Machine-learning estimates, not calculations

compound & method & remark & ideal work of separation [J/m²] \\
\hline
VIr$_3$ (111) with a Cr$_3$C (010) overlayer & ML-predicted r²SCAN+rVV10 & - & 6.15 \\
Ba$_2$ZrS$_4$ (001) with a ScNbO$_4$ (010) overlayer & ML-predicted r²SCAN+rVV10 & - & 1.17 \\
I41/amd Sn(101) on Pnma IrSi(101) & ML-predicted r²SCAN+rVV10 & - & 2.06 \\
LiPb (10$\bar{1}$1) with a Mo$_2$C (111) overlayer & ML-predicted r²SCAN+rVV10 & - & 2.44 \\
Li (111) with a MnSb (10$\bar{1}$0) overlayer & ML-predicted r²SCAN+rVV10 & - & 1.81 \\
KSnAs (10$\bar{1}$0) with a 1T'-MoTe$_2$ (001) overlayer & ML-predicted r²SCAN+rVV10 & this method failed a lab check: work of separation & 0.45 \\
RbSmO$_2$ (0001) with an Al (111) overlayer & ML-predicted r²SCAN+rVV10 & this method failed a lab check: work of separation & 0.28 \\
SnO$_2$ (100) with a Mo$_3$Si (100) overlayer & ML-predicted r²SCAN+rVV10 & this method failed a lab check: work of separation & 2.5 \\
TiIr$_3$ (100) with a cubic TaN (100) overlayer & ML-predicted r²SCAN+rVV10 & - & 4.64 \\
Nb$_2$B$_3$ (010) with a PtIn$_2$ (111) overlayer & ML-predicted r²SCAN+rVV10 & - & 2.67 \\
YbHg (100) with a Lu (0001) overlayer & ML-predicted r²SCAN+rVV10 & - & 2.5 \\
K$_2$S (110) with a Ti$_3$Ge (110) overlayer & ML-predicted r²SCAN+rVV10 & this method failed a lab check: work of separation & 1.03 \\
Al (100) with a Rh$_2$P (111) overlayer & ML-predicted r²SCAN+rVV10 & - & 3.11 \\
PdCoO$_2$ (01$\bar{1}$2) with a NiSi (001) overlayer & ML-predicted r²SCAN+rVV10 & - & 2.47 \\
ZrMo$_2$ (111) with a MoSi$_2$ (001) overlayer & ML-predicted r²SCAN+rVV10 & - & 4.78 \\
Ta$_3$N$_5$ (110) with a Bi$_2$TeO$_6$ (010) overlayer & ML-predicted r²SCAN+rVV10 & - & 1.78 \\